Estimated by a model fitted to DFT

Q: What does ML-estimated r2SCAN+rVV10 give for cubic PtSn<sub>2</sub> (111) deposited on tetragonal AlGaAs<sub>2</sub> (100) [zincblende (110)] (remark: this method failed a lab check: work of separation)?
A: The work per unit area to separate the interface into two free surfaces is 0.91 J m-2.

Q: What does ML-estimated r2SCAN+rVV10 give for monoclinic MoTe<sub>2</sub> (001) deposited on cubic LiZn (100)?
A: The work per unit area to separate the interface into two free surfaces is 0.82 J m-2.

Task: estimate the ML-estimated r2SCAN+rVV10 result for Ce (001) deposited on Li<sub>2</sub>O (110) (antifluorite type) (remark: this method failed a lab check: a work of adhesion's change between two substrates).
Answer: reversible work per unit area to separate the interface into two free surfaces 1.16 J m-2

Q: What does ML-estimated r2SCAN+rVV10 give for Ag (111) deposited on CoSi (110) (FeSi type) (remark: this method has passed no lab check, and failed one on pairs that react)?
A: The reversible work per unit area to separate the interface into two free surfaces is 2.07 J m-2.